According to ML-r2SCAN meta-GGA, CsF6KRh in #149 has a predicted band gap with spin-orbit coupling of 0.5 eV.
At the ML-r2SCAN meta-GGA level, Ga8In2Ir in #71 shows a predicted band gap with spin-orbit coupling of 0.0 eV.